Machine-learning estimates, not calculations

hexagonal cobalt(0001)/zirconium(0001); ML-r2SCAN+rVV10; work of separation: 4.4 J m-2